Estimates, from a fitted model

For each compound: ML-estimated Young's modulus [gigapascals]; ML-estimated thermal conductivity λ [W/(m K)]; ML-estimated formation enthalpy [eV per atom]; ML-estimated Debye temperature θ_D [K]; ML-estimated bulk modulus [GPa]
H₃Ta₂Se₂W₂ | 141 10 -0.36 262 109
titanium tungsten carbide (Ti₀.₇₈W₀.₂₂C) | 504 29 -0.8 796 275
tetragonal lanthanum niobium arsenide (LaNb₂As₂) (I4/mmm, tetragonal) | 139 13 -0.9 291 105
Mn-Ni-Sn compound MnNiSn₂ | 115 14 -0.21 274 87
ZrFe | 171 46 -0.19 391 137
Sc₀.₅Yb₁.₅Si₂O₇ | 195 3.9 -3.5 523 156
Mn2.48Fe0.02Ga (I4/mmm) | 160 9 -0.18 393 103
Zn-Fe compound ZnFe₂ | 156 33 -0.02 390 128
Ti₂P₃C₂Si₃ | 234 18 -0.63 618 132
hafnium niobium carbide (HfNb₅C₅) | 403 24 -0.74 602 255
Yb0.647Er0.667Lu0.667Fe0.02Si2O7 | 189 4.4 -3.5 476 155
Pt3.64Rh0.36 | 181 50 0.03 240 273
titanium hafnium nitride (Ti₀.₈₁Hf₀.₁₉N) | 448 44 -1.8 705 292
aluminum titanium carbide (Al₀.₇₁Ti₀.₂₉C₀.₉₁) | 324 24 -0.41 815 194
NiGeO3 | 249 10 -1.7 607 203
Ti₃V₃In₂Mo₃Pd₄ | 179 5.2 -0.32 311 176
Cs₂Ge₂O₅ | 42.5 1.7 -2.0 232 33.8
Cr₂Hf₂H₂O₉ | 200 3.2 -2.6 490 154
SBZr | 247 30 -1.5 567 133
Y₁.₈₅Gd₀.₁₅Ge₂O₇ | 155 3.5 -3.0 475 149
tetragonal Pr₂C₂O₇ (P4₁, tetragonal) | 104 1.4 -2.8 403 94
orthorhombic gallium silver oxide (GaAg₅O₄) (Pbca, orthorhombic) | 47.9 1.3 -0.63 194 83
erbium lithium germanide (ErLiGe₂) | 94 13 -0.64 288 69
Er2Si2N7 | 245 10 -1.3 545 170
hexagonal MnSi₀.₃FeP₀.₇ (P-62m, hexagonal) | 215 5.9 -0.51 474 132
GaBV | 285 29 -0.45 598 172
Ta₀.₄₄Nb₀.₀₀₆Ti₀.₅₅V₀.₀₀₄C | 519 30 -0.9 700 284
Er0.667Yb0.667Lu0.667Si2O5.6S1.4 | 149 3.6 -3.2 416 123
Ti-Pt compound TiPt₁₂ | 204 31 -0.21 248 268
ScTi₆In₂Au₃C₃ | 197 13 -0.68 362 149
SiC₀.₉₃₇Co₀.₀₈B₀.₀₁₅ | 346 40 -0.28 937 186
sodium europium fluoride (NaEuF₄) | 79 3.4 -3.8 336 66